A fitted model's guesses for known or invented materials

ML-r2SCAN meta-GGA predicts that LaPb₃ on a SiGe (110) substrate has an interface energy of 0.45 J m⁻².